Surrogate-model predictions

estimated HSE gives a nearest-neighbor Cd_Si–K_i pair in quartz (SiO2) in P3_221 an E_bind for (Cd_Si–K_i) (q = -3) formed from Cd_Si (q = -2) + K_i (q = -1) (energy cost of separating the pair) of 0.18 eV. surrogate HSE gives a nearest-neighbor F_O–Ta_Ga pair in beta-Ga2O3 in C2/m (remark: shallow levels aren't counted) an E(2+/+) - E_VBM of 3.27 eV.